ML-DFT (r2SCAN) gives an isolated Mn solute atom in β-calcium a heat of solution with respect to the pure elemental solute of 0.7 eV.